According to ML-r²SCAN+rVV10, Y8ZnGe3S4 [R-3m] has a formation energy of -1.60 eV/atom.